All values below are estimates from a machine-learned model of what the named method would give, not calculations or measurements. Some random noise has been added.

The table lists the ML-predicted r2SCAN+rVV10 relaxed separation work for an overlayer of Sc(0001) on CrB-type VB(101) with Cl at 5.9 atoms per nm² at the buried interface (remark: this method has passed no lab check, and failed one on pairs that react) as 2.1 J/m².
Here the interfacial work of separation for Sn(100) bonded to MoB2(10-14) (rhombohedral MoB2 structure) with Ti at 1.30 monolayer coverage in between (remark: this method has passed no lab check, and failed one on pairs that react) is given by ML-predicted r2SCAN+rVV10 as 3.7 J/m².
For Ta2O5(100) (B-type pentoxide structure) covered first with P impurities at 6.6e14 cm⁻² and then with Sn(100) (remark: this method failed a lab check: a work of adhesion's change between two substrates), ML-predicted r2SCAN+rVV10 gives the work of separation after relaxation as 0.5 J/m2.
Turning to an interface holding B at a coverage of 2.00 ML between Sb(0001) and Sr-ended SrMoO3(001) (cubic perovskite structure) (remark: this method has passed no lab check, and failed one on pairs that react), the ML-predicted r2SCAN+rVV10 relaxed separation work amounts to 0.8 J/m².
The ML-predicted r2SCAN+rVV10 data give the relaxed separation work (lower of the values for leaving the impurity on the film or on the substrate) for the Ru(0001)-on-YVO4(100) (zircon structure) interface carrying 3/4 ML of Mn (remark: this method failed a lab check: a work of adhesion's change between two substrates) as 1.9 J/m2.
For Nb(110) deposited over B at 0.22 monolayer coverage on matlockite-type LaOCl(001) (remark: this method failed a lab check: a work of adhesion's change between two substrates), ML-predicted r2SCAN+rVV10 gives the relaxed separation work (lower of the values for leaving the impurity on the film or on the substrate) as 0.79 J/m².
Entry for the V(110)/NiSi2(110) (fluorite structure) junction incorporating Zr at a coverage of 0.38 ML (remark: this method has passed no lab check, and failed one on pairs that react): ML-predicted r2SCAN+rVV10 relaxed work of separation = 3.7 J/m².
The ML-predicted r2SCAN+rVV10 functional places the impurity-modified work of separation for Ca(001)/WC-ended ζ-Fe2N-type W2C(110) with O at 3.3 atoms per nm² between film and substrate (remark: this method has passed no lab check, and failed one on pairs that react) at 2.1 J/m².
ML-predicted r2SCAN | Pd(111) on tungsten carbide-type MoC(10-10) with N at 1/2 monolayer coverage where the two meet (remark: not checked against measurements) | interfacial work of separation | about 2.13 J/m²
In the case of ZrSi(210) (FeB structure) coated with Al(111), with 4.6 atoms of C per square nanometre at the boundary (remark: this method has passed no lab check, and failed one on pairs that react), the interfacial work of separation (both surfaces relaxed, impurity retained by the one that binds it more strongly) from ML-predicted r2SCAN+rVV10 is 2.1 J/m2.
For SrO(110) (rock salt structure) coated with Sn(100), with H at 12.5 atoms per nm² at the boundary (remark: not checked against measurements), the relaxed separation work expected from ML-predicted r2SCAN is about 0.0 J/m².
This section concerns a film of Au(111) on rutile-type SnO2(101) with 5.5e14 atoms/cm² of S at the interface (remark: this method failed a lab check: a work of adhesion's change between two substrates), whose work of separation in ML-predicted r2SCAN+rVV10 is about 0.6 J/m2.
For the In(101)/La-ended X1 oxyorthosilicate-type La2SiO5(010) interface with 8.1 H atoms per square nanometre (remark: this method failed a lab check: a work of adhesion's change between two substrates), we find the ML-predicted r2SCAN+rVV10 relaxed separation work (lower of the values for leaving the impurity on the film or on the substrate) to be 0.6 J/m2.
Q: What is the ML-predicted r2SCAN work of separation for Sb(0001) on fluorite-type SrF2(111) with 4.6e14 C atoms per square centimetre trapped beneath the film (remark: not checked against measurements)? A: 0.15 J/m².
The table lists the ML-predicted r2SCAN+rVV10 relaxed adhesion energy (work per area to split the interface, minimized over which surface keeps the impurity) for V(110) deposited over 1.1e15 atoms/cm² of B on rhombohedral perovskite-type LaAlO3(11-20) (remark: this method failed a lab check: a work of adhesion's change between two substrates) as about 1.8 J/m².
The ML-predicted r2SCAN value of the interfacial work of separation (both surfaces relaxed, impurity retained by the one that binds it more strongly) for the Bi(0001)/NiSi(011) (MnP structure) boundary decorated with 1.3e15 O atoms per square centimetre (remark: not checked against measurements) is about 0.10 J/m2.
